Surrogate-model predictions for materials that may not exist (not first-principles results).

Calculations on Mo(PO₄)F (C2/c) (T/K = 300) with ML-r2SCAN+U yield an isotopically pure lattice thermal conductivity of 4.4 W/(m·K).

With ML-PBEsol, we obtain for Ti₈GaGe₂ (C2/m) an electron-phonon resistivity at 300 K of 184 μΩ·cm.